Rough figures, taken from calculations and perturbed at random

hafnon (hafnium orthosilicate), Y-Y pair (Y_Hf–Y_Hf)
functional: approximate HSE06 hybrid DFT
double acceptor level (1-/2-) below Ec: 6.45 eV

Al2O3 (space group R-3c), La migration by the vacancy mechanism, corundum, on Al's site, paired with a vacancy of Al, charge -3
functional: approximate HSE06 hybrid DFT
remark: The lowest form has the vacancy as far from the guest as the definition allows, so they may repel, and be kept together only by the definition
energy barrier for three-dimensional migration: 2.62 eV

monoclinic zirconium oxide, Al-Si pair (Al_Zr–Si_Zr)
functional: approximate HSE06 hybrid DFT
association energy (neutral defects, positive if bound): 1.02 eV

zinc-blende gallium(III) arsenide (space group F-43m), B-Sn pair (B_Ga–Sn_Ga)
functional: approximate HSE06 hybrid DFT
association energy (B_Ga (q = 0) + Sn_Ga (q = +1) -> (B_Ga–Sn_Ga) (q = +1), positive if bound): 0.22 eV

4H-SiC (space group P63mc), Mg on Si's site next to interstitial C
functional: approximate HSE06 hybrid DFT
remark: Mg_Si–C_i can rearrange into a lower defect
association energy (Mg_Si (q = -1) + C_i (q = +1) -> (Mg_Si–C_i) (q = 0), positive if bound): 2.79 eV

baddeleyite-type hafnium dioxide, C-La pair (C_O–La_Hf)
functional: approximate HSE06 hybrid DFT
triple acceptor level (2-/3-) above Ev: 4.25 eV

C-type yttrium(III) oxide, Ca-Hf pair (Ca_Y–Hf_Y)
functional: approximate HSE06 hybrid DFT
association energy (Ca_Y (q = 0) + Hf_Y (q = +1) -> (Ca_Y–Hf_Y) (q = +1), positive if bound): 0.04 eV

α-quartz SiO2 (space group P3221), B on Si's site next to Hf on Si's site
functional: approximate HSE06 hybrid DFT
association energy (B_Si (q = 0) + Hf_Si (q = 0) -> (B_Si–Hf_Si) (q = 0), positive if bound): 0.9 eV

rock-salt magnesia, Ga-vacancy pair (Ga_Mg–v_Mg)
functional: approximate HSE06 hybrid DFT
association energy (Ga_Mg (q = +1) + v_Mg (q = -1) -> (Ga_Mg–v_Mg) (q = 0), positive if bound): 0.42 eV

rutile titania (space group P42/mnm), Mg-Nb pair (Mg_Ti–Nb_Ti)
functional: approximate HSE06 hybrid DFT
remark: sensitive to the host's soft mode; the host may rearrange around Mg_Ti–Nb_Ti(+1)
association energy (Fermi level at the host's own trapped hole's level, positive if bound): -0.12 eV

sinoite (disilicon dinitride oxide), Al-vacancy pair (Al_Si–v_N)
functional: approximate HSE06 hybrid DFT
remark: Al_Si–v_N can rearrange into a lower defect
double acceptor level (1-/2-) below Ec: 1.9 eV

zinc-blende SiGe (space group F-43m), vacancy of Si next to interstitial F, an ordered alloy
functional: approximate HSE06 hybrid DFT
remark: v_Si–F_i(-1) can rearrange into a lower defect; F_i can rearrange into a lower defect
association energy (v_Si (q = 0) + F_i (q = -1) -> (v_Si–F_i) (q = -1), positive if bound): 1.34 eV